Surrogate-model predictions

The La_Hf-W_Hf complex in HfO2 (space group Pca21) was studied in surrogate HSE06, where its complex binding energy, La_Hf(-1) + W_Hf(+1) → La_Hf–W_Hf(0) equals 0.4 eV.
The Al-on-Si substitution as a nearest neighbour of Pt at a site normally held by Si in 4H-SiC was studied in surrogate HSE06, where its binding energy for all-neutral constituents equals 0.73 eV.